Properties predicted by machine learning for materials that may not exist (not simulated directly)

ML-DFT (r2SCAN) run on HoLaCu2Ga2 (space group #164) finished: R at λ = 633 nm = 57 %
ML-DFT (r2SCAN) run on NiAgAs2 (space group #164) finished: R at λ = 633 nm = 63 %